{"compound": "trigonal Ba2GaNbO6 (barium gallium niobium oxide)", "space_group": "P-3m1, trigonal", "system": "La_{Ba} center", "method": "an ML model of the study of a defect (r2SCAN, against HSE06's band edges, with one trapped carrier's self-interaction removed)", "remark": "further charges may be stable", "defect's formation energy in mid-gap, under the growth that favours it [eV]": -0.8}
{"compound": "ZrO2", "space_group": "Pbca", "system": "Nb on Zr's site, in the growth that favours it most", "method": "ML-r2SCAN with HSE06 band edges", "remark": "further charges may be stable", "formation energy with Fermi level in mid gap [eV]": -0.2}
{"compound": "GeCuBa2O4", "space_group": "P-6m2", "system": "interstitial O, in the growth that favours it most", "method": "ML-r2SCAN with HSE06 band edges", "remark": "further charges may be stable", "formation energy with Fermi level in mid gap [eV]": 0.7}
{"compound": "SnO2", "space_group": "Pbcn", "system": "Tb on Sn's site, in the growth that favours it most", "method": "ML-r2SCAN with HSE06 band edges", "remark": "further charges may be stable", "formation energy with Fermi level in mid gap [eV]": 2.5}
{"compound": "As4S5", "space_group": "P21/m", "system": "interstitial Cl", "method": "an ML model of the study of a defect (r2SCAN+rVV10, against HSE06's band edges)", "remark": "further charges may be stable", "defect's formation energy in mid-gap, under the growth that favours it [eV]": 1.3}
{"compound": "InAl7As8", "space_group": "P31c", "system": "interstitial Al, in the growth that favours it most", "method": "ML-r2SCAN with HSE06 band edges", "remark": "further charges may be stable", "formation energy with Fermi level in mid gap [eV]": 3.4}
{"compound": "monoclinic Zn3TeSe2", "space_group": "Cc, monoclinic", "system": "Ir_{Te} center, at the allowed chemical potentials that minimize its formation energy", "method": "ML-r2SCAN+rVV10 with HSE06 band edges", "remark": "further charges may be stable", "formation energy with Fermi level in mid gap [eV]": 2.3}
{"compound": "cubic TiV2O7 (titanium vanadium oxide)", "space_group": "Pa-3, cubic", "system": "Ta_{Ti} center", "method": "an ML model of the study of a defect (r2SCAN, against HSE06's band edges, with one trapped carrier's self-interaction removed)", "remark": "further charges may be stable", "defect's formation energy in mid-gap, under the growth that favours it [eV]": -1.1}